These calculated values have been blurred a little, so none is exact.

System: diffusion of the Mn_Au-Vac_Au complex in fcc gold; functional: approximate r2SCAN; solute-vacancy binding energy (positive if they attract): about 0.03 eV.
The metastable transition level below conduction band (0/-1) obtained with approximate HSE06 for a nearest-neighbor Naᵢ–C_Si pair in diamond cubic silicon (remark: the host may rearrange around C_Si–Na_i(0); the host may rearrange around C_Si–Na_i(-1)) is 0.7 eV.
The segregation energy from the bulk that approximate r2SCAN (VASP, relaxed) assigns to Al for Si in plane 5 (site 1, with 2 Ge and 2 Si as neighbours) at a contact of amorphous Ti0.33(Si,Ge)0.67 on Si0.5Ge0.5, sample 3 is -0.02 eV.
Here the migration barrier (within the (0 0 1) plane) for Pd migration by the vacancy mechanism in Ti (P63/mmc, hcp, on Ti's site, paired with a vacancy of Ti) is given by approximate r2SCAN as about 1.2 eV.
With approximate r2SCAN, the segregation energy (from the interior of Ge) for Sn substituting for Ge or Si at the Ge/Si(110) heterointerface (1.59×10¹⁴ per cm²) is about -0.02 eV.
The approximate PBE0 number for the transition level above valence band (-1/-2) of a nearest-neighbor W_Hf–F_O pair in monoclinic ordered Hf₀.₅Zr₀.₅O₂ (Pc, no. 7, an ordered alloy) (remark: some electrons of F_O–W_Hf(-2) may be the host's own) is about 5.32 eV.
The approximate r2SCAN number for the segregation energy (from the interior of Si0.75Ge0.25) of interstitial Cl at the Si/Si₀.₇₅Ge₀.₂₅(001) interface (0.83×10¹⁴ per cm²) (remark: the alloy is an ordered stand-in) is about 0.0 eV.
For Zn on In's site next to interstitial F in bixbyite In2O3 (Ia-3) (remark: Zn_In–F_i(0) can rearrange into a lower defect; the host may rearrange around Zn_In–F_i(0); Zn_In–F_i can rearrange into a lower defect), approximate HSE06 gives the transition level below conduction band (0/-1) as 1.73 eV.
For O on C's site next to O on C's site in 3C-SiC (F-43m), approximate r2SCAN gives the transition level above valence band (+4/+2) as about 0.52 eV.
If approximate r2SCAN is used for titanium interstitial migration in α-quartz germanium dioxide (4+ charge state), the resulting upper bound on the migration barrier (in all three dimensions) is 1.3 eV.
Checked the approximate r2SCAN lowest energy found relative to the nearest pair (charge +1, 3.75 Å apart) for a nearest-neighbor Vac_O–La_Zr pair in monoclinic zirconia and got 0.90 eV.
The table lists the approximate r2SCAN+rVV10 with HSE06 band edges conduction offset (film less substrate) for a film of rhombohedral CuInO₂ (11-20) on rhombohedral SrCN₂ (01-12) as about -2.0 eV.
Density functional theory with approximate r2SCAN+rVV10 with HSE06 band edges puts the hole barrier from the lower sheet into the upper for Mo₀.₂₅W₀.₇₅Se₂/SnSe₂ bilayer (remark: this method failed a lab check: barrier for holes) at about -0.94 eV.
